Estimates, from a fitted model

compound | ML-estimated formation enthalpy [eV/atom]
Ba2Li3LaO7 (Pmmm) = -2.50
Ba3AlBrO4 = -3.13
BeI3 = -0.55
Cu0.8924Ag0.0276Co2.07S4 = -0.50
CaNbF7 = -3.58
LaAu4 = -0.54
KGaBr4 = -1.43
ZnP = -0.30
CsPrF4 = -3.94
AgIO2F2 = -0.85
NaBrF4 = -1.63
CdSe0.2O0.8 = -1.21
GdFeNi4 = -0.28
Sr3Co4 = 0.07
Pt0.98Ba0.02S = -0.44
STm2O6 = -3.04
AsPb3 = -0.08
Cr23Ge6 (No. 225) = -0.11
Cu0.93P0.07 (No. 225) = -0.01
Na7Pb2 = -0.22
LuInO3 = -2.91
CrIn2 = 0.00
CIr3 = -0.01
Ca3Al3N5 (No. 2) = -1.40
Pr4GeO8 = -3.37
Al2Ir = -0.83
B6Mn23 = -0.21
SnRu (Pm-3m) = -0.21
LiS7 = -0.28
VTe3 (Pm-3m) = -0.29
SiNF = -2.20
Gd3Cr2Ga2H9O15 = -2.14